A fitted model's guesses for possibly hypothetical materials (not simulated directly)

| compound | symmetry | theory | remark | result |
|---|---|---|---|---|
| NaLaSe$_2$ | R$\bar{3}$m | ML-r²SCAN+rVV10 | without LO-TO splitting | ω$_{max}$(Γ) 185 cm⁻¹ |
| orthorhombic ScGe$_2$(021)/rhombohedral NaLuS$_2$(0001) interface | - | ML-r²SCAN+rVV10 with HSE06 band edges | this method failed a lab check | barrier height Φ$_{Bn}$ 2.65 eV |